A fitted model's guesses for possibly hypothetical materials.

Within ML-r2SCAN+U, AsO9TiV2 (#10) is found to have an elastic constant (C66) of 85 GPa.
Ba3Mg2Al4 (Fmmm) was studied in ML-r2SCAN, where its elastic constant (C66) equals 21 GPa.
Within ML-r2SCAN, F10H2K2SSbSm (#2) is found to have an elastic constant (C66) of 13 GPa.
Within ML-r2SCAN+rVV10, LaMgO4Y (#11) is found to have an elastic constant (C66) of 48 GPa.
C2GaZr4 (#63) was studied in ML-r2SCAN, where its elastic constant (C66) equals 142 GPa.
AgCu2CoO2(SO4)2 (P1) was studied in ML-r2SCAN, where its elastic constant (C66) equals 28 GPa.
RhScZn (#63) was studied in ML-r2SCAN, where its elastic constant (C66) equals 45 GPa.
Within ML-r2SCAN, In3ScZr (#14) is found to have an elastic constant (C66) of 46 GPa.
As3Co5Fe3Pd13 (#38) was studied in ML-r2SCAN, where its elastic constant (C66) equals 65 GPa.
Within ML-r2SCAN+rVV10, ordered CaTe0.75S0.25 (#65) is found to have an elastic constant (C66) of 24 GPa.
Within ML-r2SCAN, Ce2GeZn (#11) is found to have an elastic constant (C66) of 40 GPa.
VWCu2 (I4/mmm) was studied in ML-r2SCAN, where its elastic constant (C66) equals 124 GPa.